{"formula": "AlGa2CuZn2Zr3", "sg": "No. 38", "xc": "ML-r²SCAN", "second-order elastic constant C13 [GPa]": 85}
{"formula": "Bi3Co3Al9Mg3P", "sg": "No. 157", "xc": "ML-r²SCAN", "second-order elastic constant C13 [GPa]": 36}
{"formula": "P3ReI7", "sg": "No. 156", "xc": "ML-r²SCAN+rVV10 and r²SCAN", "second-order elastic constant C13 [GPa]": 7}
{"formula": "Sc4GaCu3Y2", "sg": "No. 115", "xc": "ML-r²SCAN", "second-order elastic constant C13 [GPa]": 58}
{"formula": "BiPS3", "sg": "No. 11", "xc": "ML-r²SCAN+rVV10", "second-order elastic constant C13 [GPa]": 16}
{"formula": "W2CoI10", "sg": "No. 9", "xc": "ML-r²SCAN+U+rVV10", "second-order elastic constant C13 [GPa]": 8}
{"formula": "Sr8GaSi3Pd4", "sg": "No. 38", "xc": "ML-r²SCAN", "second-order elastic constant C13 [GPa]": 29}
{"formula": "AgAlSiS4", "sg": "I-4", "xc": "ML-r²SCAN+rVV10 and r²SCAN", "second-order elastic constant C13 [GPa]": 39}